Approximate values from a learned model (not simulated directly).

ML-r2SCAN meta-GGA run on monoclinic Zr3CoGe3 [#12] finished: Drude plasma energy ħΩ_p = 1.9 eV
ML-r2SCAN+rVV10 run on cubic K3CuS2 [#214], (210) surface plane finished: VBM depth below vacuum = 2.8 eV
ML-r2SCAN meta-GGA run on triclinic LaVON2 [#1] finished: hole effective mass = 1.6 m_e
ML-r2SCAN meta-GGA run on triclinic ScAlGe3O9 [#2] finished: predicted Eg = 3.6 eV
ML-r2SCAN+rVV10 run on amorphous B45Mo40Al15 oxide (remark: a learned potential made the glass) finished: Young's modulus = 42 GPa
ML-r2SCAN meta-GGA run on tetragonal Na2MgCuSn2PSe8 [#82] finished: heat of formation = -0.7 eV/atom
ML-r2SCAN+rVV10 run on cubic sodium iodide (NaI) [#221] finished: electron effective mass = 0.26 m_e
ML-r2SCAN meta-GGA run on monoclinic K3Gd(PO4)2 [#11] (remark: without LO-TO splitting) finished: top zone-centre optical mode = 1127 1/cm
ML-r2SCAN with HSE06's shift run on amorphous As6Te43Se51 (remark: a learned potential made the glass; this method failed a lab check) finished: predicted E_Tauc = 0.8 eV
ML-r2SCAN and r2SCAN+rVV10 run on monoclinic Sr6TeO3S2 [#12] finished: electronic dielectric constant = 4.3
ML-r2SCAN meta-GGA run on rhombohedral V5Cr4Cu [#161] finished: Drude plasma energy ħΩ_p = 3.3 eV
ML-r2SCAN0 run on monoclinic Ba3Al4O9 [#4] finished: static εr = 9
ML-RPBE run on orthorhombic Nb3SiTe6 [#62], (101) surface plane finished: Ead of O using RPBE = -0.2 eV
ML-r2SCAN+rVV10 run on NbVTe2Ag6O2F8 [Cm] finished: heat of formation = -1.8 eV/atom
ML-r2SCAN meta-GGA run on orthorhombic Ta3CP [#63], (010) surface plane finished: r²SCAN ΔE_ads(H) = -1.0 eV
ML-r2SCAN+D3 run on melt-quenched amorphous Se51Te35Ge14 (remark: a learned potential made the glass) finished: predicted Eg excluding tail states = 1.3 eV
ML-r2SCAN meta-GGA run on cubic Ag3Sn2Ge3N6 [#217] finished: αV/3 at 300 K = 8 10⁻⁶/K
ML-r2SCAN+rVV10 run on film of terbium arsenide (100) [Fm-3m] on copper zinc germanium selenide (001) [I-42m] (remark: this method failed a lab check) finished: work of separation per unit area = 0.9 J/m^2
ML-r2SCAN with HSE06 band edges run on niobium nitride contact on gallium nitride (0001) (remark: this method failed a lab check) finished: electron barrier height = 1.0 eV
ML-r2SCAN meta-GGA run on monoclinic Fe3RhAs4 [#6], (001) surface plane finished: surface energy per unit area = 1.1 J/m^2
ML-r2SCAN meta-GGA run on monoclinic Cu2Nb8O21 [#12] finished: αV/3 at 300 K = 5 10⁻⁶/K
ML-r2SCAN+rVV10 run on triclinic Tl10As12Pd5C8N40 [#1], (010) surface plane finished: VBM depth below vacuum = 5.1 eV
ML-r2SCAN+rVV10 run on monolayer MoSi2N4 on PdBi2 finished: work of adhesion W_adh for rigid separation = 0.3 J/m^2
ML-r2SCAN+rVV10 with HSE06 band edges run on titanium(0001) [P6_3/mmc]/NaInS2(10-14) [R-3m] contact (remark: this method failed a lab check) finished: electron barrier height = 0.2 eV